Estimates, from a fitted model

ML-estimated Poisson's ratio
Si8N6O7 = 0.22
GdCo0.072Ni0.648Bi1.91 = 0.31
Gd2SrFe2O7 = 0.30
YH3CN3 = 0.34
Mn2.36Fe0.57Ir0.03Pt1.04 = 0.28
HfBr2 (hafnium(II) bromide) = 0.25
Ti2SiC = 0.21
TaTiW = 0.33
HfN0.705P0.235 = 0.26
NdS0.48Te0.48 = 0.28
F2 = 0.27
Sr2LiHgO2 = 0.26
CaHo2Al2O7 = 0.24
In4Ni3 = 0.30
La0.17Ho2.83NbO7 = 0.27
Eu0.3Ca0.7 = 0.27